Machine-learning estimates, not calculations

We ran ML-estimated r2SCAN+rVV10 on a SrTl(100) (Pm-3m)/ZrW2(100) (Fd-3m) junction and found that its interface separation energy is 2.9 J m⁻². We ran ML-estimated r2SCAN+rVV10 on an Ir(110) (Fm-3m)/HgCdTe2(100) (P-4m2) [zincblende (110)] junction (remark: this method failed a lab check: work of separation) and found that its interface separation energy is 2.3 J m⁻². We ran ML-estimated r2SCAN+rVV10 on Im-3m Ta(100) on P63/mmc AuSn(10-11) and found that its interface separation energy is 3.5 J m⁻². When CoAl(110) in contact with rutile-type TiO2(110) is calculated with ML-estimated r2SCAN+rVV10 (remark: this method failed a lab check: a work of adhesion's change between two substrates), the work of interfacial separation per unit area is 1.3 J m⁻². We ran ML-estimated r2SCAN+rVV10 on a Cu2SiSe3(010) (Cc)/Sb2S3(100) (Pnma) junction and found that its interface separation energy is 0.3 J m⁻². We ran ML-estimated r2SCAN+rVV10 on a ScPt(111) (Pm-3m)/Ag2BaSnSe4(010) (I222) junction (remark: this method failed a lab check: work of separation) and found that its interface separation energy is 1.9 J m⁻². We ran ML-estimated r2SCAN+rVV10 on a GaP(110) (F-43m)/Cu3NbSe4(110) (P-43m) junction and found that its interface separation energy is 0.9 J m⁻². When a TaSi2(10-10) (P6422)/NdCd(110) (Pm-3m) junction is calculated with ML-estimated r2SCAN+rVV10, the interface separation energy is 2.8 J m⁻². When an Ir4Si5(001) (P21/m)/Co(110) (Fm-3m) junction is calculated with ML-estimated r2SCAN+rVV10, the interface separation energy is 4.5 J m⁻². We ran ML-estimated r2SCAN+rVV10 on a BaZrO3(100) (Pm-3m)/Ba2ZrO4(001) (I4/mmm) junction and found that its interface separation energy is 2.7 J m⁻². We ran ML-estimated r2SCAN+rVV10 on a Ti2N(111) (P42/mnm)/Zn(0001) (P63/mmc) junction and found that its interface separation energy is 2.5 J m⁻². When a ThTe(110) (Pm-3m)/Ir2Si(001) (Pnma) junction is calculated with ML-estimated r2SCAN+rVV10, the interface separation energy is 3.6 J m⁻². We ran ML-estimated r2SCAN+rVV10 on a NiF2(101) (P42/mnm)/GeS(100) (Pnma) junction and found that its interface separation energy is 0.4 J m⁻². We ran ML-estimated r2SCAN+rVV10 on P4/mbm Mo3B2(201) on P213 CoSi(100) and found that its interface separation energy is 3.8 J m⁻². We ran ML-estimated r2SCAN+rVV10 on Ce(111) in contact with corundum-type Al2O3(11−20) (remark: this method failed a lab check: a work of adhesion's change between two substrates) and found that its work of interfacial separation per unit area is 1.8 J m⁻². We ran ML-estimated r2SCAN+rVV10 on an In4Te3(010) (Pnnm)/YF3(010) (Pnma) junction and found that its interface separation energy is 0.2 J m⁻². When a La(0001) (P63/mmc)/MgPSe3(0001) (R-3) junction is calculated with ML-estimated r2SCAN+rVV10 (remark: this method failed a lab check: work of separation), the interface separation energy is 1.7 J m⁻². We ran ML-estimated r2SCAN+rVV10 on a MgCu2(110) (Fd-3m)/LiZnN(110) (F-43m) junction (remark: this method failed a lab check: work of separation) and found that its interface separation energy is 2.2 J m⁻². When an InS(100) (Pnnm)/ZnGeAs2(110) (I-42d) junction is calculated with ML-estimated r2SCAN+rVV10, the interface separation energy is 0.7 J m⁻². We ran ML-estimated r2SCAN+rVV10 on a TaB2(10-12) (P6/mmm)/BaSiF6(11-20) (R-3m) junction (remark: this method failed a lab check: work of separation) and found that its interface separation energy is 0.9 J m⁻². When Pm-3m TiRu(110) on P213 RhSi(100) is calculated with ML-estimated r2SCAN+rVV10, the interface separation energy is 4.1 J m⁻². When a Ni(100) (Fm-3m)/IrSi(101) (Pnma) junction is calculated with ML-estimated r2SCAN+rVV10, the interface separation energy is 4.1 J m⁻². We ran ML-estimated r2SCAN+rVV10 on an Al2O3(01-12) (R-3c)/Ba4As2O(101) (I4/mmm) junction and found that its interface separation energy is 0.8 J m⁻². When a LaRu2(100) (Fd-3m)/Ta2Se(001) (P4/nmm) junction is calculated with ML-estimated r2SCAN+rVV10, the interface separation energy is 1.4 J m⁻². We ran ML-estimated r2SCAN+rVV10 on a ScNiSb(110) (F-43m)/KPrO2(10-14) (R-3m) junction and found that its interface separation energy is 0.8 J m⁻². We ran ML-estimated r2SCAN+rVV10 on a MgAu(110) (Pm-3m)/HfMo2(111) (Fd-3m) junction and found that its interface separation energy is 3.1 J m⁻². We ran ML-estimated r2SCAN+rVV10 on a WSe2(0001) (P63/mmc)/BaSi2O5(100) (Pnma) junction and found that its interface separation energy is 0.3 J m⁻². We ran ML-estimated r2SCAN+rVV10 on a ThGe(100) (Fm-3m)/KNdS2(0001) (R-3m) junction (remark: this method failed a lab check: work of separation) and found that its interface separation energy is 0.3 J m⁻². When Pbcn W2C(010) on C2/m ZnV2O6(001) is calculated with ML-estimated r2SCAN+rVV10 (remark: this method failed a lab check: work of separation), the interface separation energy is 2.4 J m⁻². We ran ML-estimated r2SCAN+rVV10 on Fm-3m NaBr(100) on P42/mnm CoF2(110) and found that its interface separation energy is 0.5 J m⁻². We ran ML-estimated r2SCAN+rVV10 on a PbS(110) (Fm-3m)/NdOBr(001) (P4/nmm) junction and found that its interface separation energy is 0.3 J m⁻². We ran ML-estimated r2SCAN+rVV10 on a C(110) (Fd-3m)/LaOBr(001) (P4/nmm) junction and found that its interface separation energy is 0.2 J m⁻².